| compound | method | remark | unrelaxed W_sep [J/m^2] |
|---|---|---|---|
| crystalline Nb3WC4 electrode on a-Al2O3, with 2 O/nm² at the interface | ML-DFT (r2SCAN) | a learned potential made the glass | 2.43 |
| LuPt electrode on a-Al2O3 | ML-DFT (r2SCAN) | a learned potential made the glass | 2.46 |
| crystalline Ru electrode on a-SiO2 | ML-DFT (r2SCAN) | a learned potential made the glass | 0.71 |
| AlSn on amorphous Al2O3 with 4.5 O/nm² between them | ML-DFT (r2SCAN) | a learned potential made the glass | 2.51 |
| crystalline Nb3WSn4 electrode on a-Al2O3, with 2 O/nm² at the interface | ML-DFT (r2SCAN) | a learned potential made the glass | 1.50 |
| W3Ti electrode on a-ZrO2, with 7 O/nm² at the interface | ML-DFT (r2SCAN) | a learned potential made the glass | 3.33 |
| crystalline Nb3Ir on amorphous ZrO2 | ML-DFT (r2SCAN) | a learned potential made the glass | 3.56 |
| Zn3Al electrode on a-ZrO2, with 4.5 O/nm² at the interface | ML-DFT (r2SCAN) | a learned potential made the glass | 3.48 |
| LuCu electrode on a-HfO2, with 4.5 O/nm² at the interface | ML-DFT (r2SCAN) | a learned potential made the glass | 4.05 |
| Tl3Lu electrode on a-Al2O3 | ML-DFT (r2SCAN) | a learned potential made the glass | 1.15 |
| YSi electrode on a-Al2O3 | ML-DFT (r2SCAN) | a learned potential made the glass | 2.42 |
| TiCa3 electrode on a-Al2O3 | ML-DFT (r2SCAN) | a learned potential made the glass | 2.96 |
| CdNb electrode on a-ZrO2 | ML-DFT (r2SCAN) | a learned potential made the glass | 0.88 |
| W3Ni on amorphous Al2O3 | ML-DFT (r2SCAN) | a learned potential made the glass | 2.23 |
| Bi3Sr on amorphous SiO2 | ML-DFT (r2SCAN) | a learned potential made the glass | 0.88 |
| Bi3Ru electrode on a-ZrO2 | ML-DFT (r2SCAN) | a learned potential made the glass | 0.12 |
| MoRu electrode on a-ZrO2, with 4.5 O/nm² at the interface | ML-DFT (r2SCAN) | a learned potential made the glass | 3.03 |
| crystalline W3ZrC4 electrode on a-HfO2 | ML-DFT (r2SCAN) | a learned potential made the glass | 1.83 |
| PdHf electrode on a-ZrO2 | ML-DFT (r2SCAN) | a learned potential made the glass | 3.57 |
| Tc3Ti electrode on a-ZrO2 | ML-DFT (r2SCAN) | a learned potential made the glass | 3.21 |
| crystalline NbN electrode on a-HfSiO4 | ML-DFT (r2SCAN) | a learned potential made the glass | 1.34 |
| largely disordered Zn3Ir on amorphous HfO2 | ML-DFT (r2SCAN) | a learned potential made the glass | 1.57 |
| Fe3Ir electrode on a-HfSiO4 | ML-DFT (r2SCAN) | a learned potential made the glass | 1.49 |
| CaTi electrode on a-ZrO2 | ML-DFT (r2SCAN) | a learned potential made the glass | 3.72 |